Predictions of a model fitted to DFT for known or invented materials (not calculations).

KRbS in Pnma, No. 62, Cl-for-S substitution / ML-HSE06 (remark: further charges may be stable) / (+1/0) CTL above the VBM 3.36 eV
ErInO3 in R3c, No. 161, O self-interstitial / ML-r²SCAN with HSE06 band edges (remark: further charges may be stable; 4f levels left out) / (+1/0) CTL above the VBM 0.83 eV
B4C in Cm, In on C's site / ML-HSE06 (remark: further charges may be stable) / (+1/0) CTL above the VBM 1.58 eV
H6Na2Pt in Fm-3m, No. 225, Au-for-Na substitution / ML-HSE06 (remark: further charges may be stable) / (+1/0) CTL above the VBM 1.60 eV